{"compound": "triclinic C26H22Br2N2O2", "space_group": "P-1, no. 2", "method": "ML-r²SCAN+rVV10 shifted to the HSE06 gap", "efficiency of an ideal solar cell 0.5 μm thick by direct absorption [%]": 2.8}
{"compound": "monoclinic Li2PbThSe4", "space_group": "P2/m, no. 10", "method": "ML-r²SCAN+rVV10 shifted to the HSE06 gap", "efficiency of an ideal solar cell 0.5 μm thick by direct absorption [%]": 6.8}